Surrogate-model predictions

- P6/mmm ZrB2(0001) on Cmcm BaPd(010): ML-r²SCAN+rVV10 work of separation 1.9 J/m²
- hexagonal ScTe (10-10)/tetragonal NbP (101): ML-r²SCAN+rVV10 work of separation 1.05 J/m²
- tetragonal FeGa3 (101)/tetragonal ZrO2 (100): ML-r²SCAN+rVV10 work of separation 1.18 J/m²
- Fe (110) on YF3 (111) (β-YF3 structure): ML-r²SCAN+rVV10 (remark: this method failed a lab check: a work of adhesion's change between two substrates) work of separation 0.89 J/m²
- tetragonal MoO2 (001)/cubic Nb3Al2C (100): ML-r²SCAN+rVV10 work of separation 3.21 J/m²
- cubic ZrRu (111)/tetragonal Cu2ZnGeSe4 (001): ML-r²SCAN+rVV10 (remark: this method failed a lab check: work of separation) work of separation 2.61 J/m²
- orthorhombic Ti9Se2 (010)/cubic BaTe (100): ML-r²SCAN+rVV10 (remark: this method failed a lab check: work of separation) work of separation 0.9 J/m²
- I4/mcm SrS2(100) on P-3m1 La2O2S(01-11): ML-r²SCAN+rVV10 work of separation 0.73 J/m²